Surrogate-model predictions for materials that may not exist (not first-principles results):

We ran ML-r2SCAN+rVV10 on amorphous Te58Bi22Ta15La5 oxide (remark: a learned potential made the glass) and found that its Young's modulus E is 49.0 GPa. We ran ML-r2SCAN+rVV10 on glassy 56ZrO2·28TeO2·16BaO (remark: a learned potential made the glass) and found that its Young's modulus E is 71 GPa. When amorphous Ti62Hf29Ga9 oxide is calculated with ML-r2SCAN+rVV10 (remark: a learned potential made the glass), the Young's modulus E is 130 GPa. When glassy 43.9B2O3·36SiO2·20.1ZrO2 is calculated with ML-r2SCAN+rVV10 (remark: a learned potential made the glass), the Young's modulus E is 43.1 GPa. When amorphous La64Y22Sr14 oxynitride with 39% N is calculated with ML-r2SCAN+rVV10 (remark: a learned potential made the glass), the Young's modulus E is 67 GPa. When glassy 77.3TeO2·22.7Ta2O5 is calculated with ML-r2SCAN+rVV10 (remark: a learned potential made the glass), the Young's modulus E is 60 GPa. When a-Ta65As13P22 is calculated with ML-r2SCAN+rVV10 (remark: a learned potential made the glass), the Young's modulus E is 176 GPa. We ran ML-r2SCAN meta-GGA on amorphous Ta77B23 (remark: a learned potential made the glass; the modulus is about 15% above a fully relaxed glass's) and found that its Young's modulus E is 197 GPa. We ran ML-r2SCAN+rVV10 on glassy W0.79Zr0.16Ta0.05O1.126N1.126 (remark: a learned potential made the glass) and found that its Young's modulus E is 113 GPa. We ran ML-r2SCAN+rVV10 on amorphous Ge19As8Se29Te44 (remark: a learned potential made the glass) and found that its Young's modulus E is 17.4 GPa. We ran ML-r2SCAN+rVV10 on glassy 90.5B2O3·9.5HfO2 (remark: a learned potential made the glass) and found that its Young's modulus E is 36.2 GPa. We ran ML-r2SCAN+rVV10 on glassy Ga47Ge3Te46Se4 (remark: a learned potential made the glass) and found that its Young's modulus E is 38.2 GPa. We ran ML-r2SCAN+rVV10 on amorphous P54La23Zn23 oxide (remark: a learned potential made the glass) and found that its Young's modulus E is 60 GPa. When amorphous Ba44Si37Al19 oxide is calculated with ML-r2SCAN+rVV10 (remark: a learned potential made the glass), the Young's modulus E is 55 GPa. We ran ML-r2SCAN+rVV10 on amorphous Sb19Te58Ag23 (remark: a learned potential made the glass) and found that its Young's modulus E is 29.6 GPa. We ran ML-r2SCAN+rVV10 on glassy 73.4SiO2·17.1B2O3·9.5P2O5 (remark: a learned potential made the glass) and found that its Young's modulus E is 50.1 GPa. We ran ML-r2SCAN+rVV10 on amorphous Mg86Zr14 oxide (remark: a learned potential made the glass) and found that its Young's modulus E is 128 GPa. We ran ML-r2SCAN+rVV10 on glassy 62.5GeO2·33.3SrO·4.2Ta2O5 (remark: a learned potential made the glass) and found that its Young's modulus E is 62 GPa. When glassy Al81B7N12 (density 2.525 g/cm³) is calculated with ML-r2SCAN+rVV10 (remark: a learned potential made the glass), the Young's modulus E is 130 GPa. When glassy Sn59Si19Se22 is calculated with ML-r2SCAN+rVV10 (remark: a learned potential made the glass), the Young's modulus E is 45.3 GPa. When amorphous As9Te91 is calculated with ML-r2SCAN+rVV10 (remark: a learned potential made the glass), the Young's modulus E is 18.9 GPa. We ran ML-r2SCAN meta-GGA on amorphous Fe25Ni56B19 (remark: a learned potential made the glass; the modulus is about 15% above a fully relaxed glass's) and found that its Young's modulus E is 141 GPa. We ran ML-r2SCAN+rVV10 on glassy Al0.83Ta0.17O0.636N0.689 (remark: a learned potential made the glass) and found that its Young's modulus E is 185 GPa. When glassy Sn0.52Al0.35La0.13O0.704N0.704 is calculated with ML-r2SCAN+rVV10 (remark: a learned potential made the glass), the Young's modulus E is 122 GPa. When amorphous P45Zr25Zn21Te9 oxide is calculated with ML-r2SCAN+rVV10 (remark: a learned potential made the glass), the Young's modulus E is 66 GPa. When glassy 77.2HfO2·17Al2O3·5.8TiO2 is calculated with ML-r2SCAN+rVV10 (remark: a learned potential made the glass), the Young's modulus E is 151 GPa. When glassy Si0.36Al0.35Y0.29O1.328N0.234 is calculated with ML-r2SCAN+rVV10 (remark: a learned potential made the glass), the Young's modulus E is 117 GPa. We ran ML-r2SCAN+rVV10 on glassy 44.9Nb2O5·55.1ZrO2 (remark: a learned potential made the glass) and found that its Young's modulus E is 91 GPa. When glassy La56Sb12Te27S5 is calculated with ML-r2SCAN+rVV10 (remark: a learned potential made the glass), the Young's modulus E is 45.2 GPa. We ran ML-r2SCAN+rVV10 on glassy Sn6Ge17Te56Se21 (remark: a learned potential made the glass) and found that its Young's modulus E is 19.2 GPa. We ran ML-r2SCAN+rVV10 on glassy 47.8HfO2·20.1Ta2O5·26.4ZrO2·5.7Nb2O5 (remark: a learned potential made the glass) and found that its Young's modulus E is 119 GPa. When glassy Sb59Te18Se23 is calculated with ML-r2SCAN+rVV10 (remark: a learned potential made the glass), the Young's modulus E is 24.7 GPa.